{"compound": "WTeCl", "space_group": "F-43m", "method": "ML-r2SCAN+rVV10, without spin-orbit coupling, averaged at 300 K, over all directions", "average effective mass of holes [mₑ]": 5}
{"compound": "O8 V2 W1", "space_group": "Cmcm, no. 63", "method": "ML-r²SCAN", "valence-band hole effective mass [mₑ]": 2.4}
{"compound": "NiFe2SiO6", "space_group": "Pna21", "method": "ML-r2SCAN+U", "valence-band hole effective mass [mₑ]": 6}
{"compound": "Al1 In4 Nb3 O14", "space_group": "P2/c, no. 13", "method": "ML-r²SCAN", "valence-band hole effective mass [mₑ]": 5}
{"compound": "Ga2 Ge1 Mg1 O6", "space_group": "P-1, no. 2", "method": "ML-r²SCAN", "valence-band hole effective mass [mₑ]": 4}
{"compound": "BaPb2Br6·5H2O", "space_group": "C2/c, no. 15", "method": "ML-r²SCAN", "valence-band hole effective mass [mₑ]": 4}
{"compound": "C5H3ClO2", "space_group": "P21/c", "method": "ML-r2SCAN+rVV10", "valence-band hole effective mass [mₑ]": 6}
{"compound": "C15H15Br3O5S", "space_group": "P-1, no. 2", "method": "ML-r2SCAN+rVV10", "valence-band hole effective mass [mₑ]": 8}